At the ML model of a dielectric-dependent hybrid with spin–orbit coupling level, β-Al1.5Ga0.5O3/β-Al0.25In0.25Ga1.5O3 on β-Al0.5Ga1.5O3(−201) (remark: this method failed a lab check) shows an electron barrier from the first layer into the second of -1.2 eV.
At the ML-r²SCAN level, the neutral Pd vacancy in Ba6RhPd2Pt [R3, rhombohedral] (palladium-rich environment) shows a formation energy of 0.9 eV.
At the ML-r²SCAN level, the BAs(001)–Ti2Pd interface shows an interface energy of 0.5 J/m².
At the ML-r²SCAN level, the interchange of one La atom and one Si atom in La2SiO5 [Pnma, orthorhombic] (charge: 0) shows an energy to exchange two nearby atoms of 4.8 eV.
At the ML-r²SCAN level, amorphous SiO2/HfO2 with an oxide layer of 75% Y and 25% Po (remark: a learned potential made the glass; this method failed a lab check; the HfO2 is largely crystalline) shows a threshold shift of -0.68 V.
At the ML-r²SCAN level, amorphous SiO2/HfO2 with a dipole layer of Zr oxide (10.9×10¹⁴ cations/cm²) (remark: a learned potential made the glass; this method failed a lab check; the HfO2 is largely crystalline) shows a threshold shift of -0.09 V.
According to ML-r²SCAN with HSE06 band edges, the O self-interstitial in C12H6N18ORb2 [C2/c, monoclinic] (at the allowed chemical potentials that minimize its formation energy) (remark: further charges may be stable) has a formation energy with Fermi level in mid gap of 1.9 eV.
According to ML-r²SCAN with HSE06's shift, amorphous Ti57Hf30Cu13 oxide (remark: a learned potential made the glass; this method failed a lab check) has a predicted Tauc gap of 3.9 eV.
At the ML-r²SCAN+rVV10 level, a two-layer MgAsSe3 slab (remark: this method failed a lab check) shows a work of separation of 0.24 J/m².
According to ML-r²SCAN, Al2Zn3Ga4Pd3 [P4/nmm, tetragonal] has a shear modulus of 31 GPa.
According to ML-r²SCAN with HSE06 band edges, the AlP(001)–V2AlC interface (remark: this method failed a lab check) has an electron barrier of 0.5 eV.
At the ML-HSE06 with spin–orbit coupling level, MgS0.8125Se0.1875/Al0.375Ga0.625As on GaAs(110) (remark: this method failed a lab check) shows an electron barrier from the first layer into the second of -0.1 eV.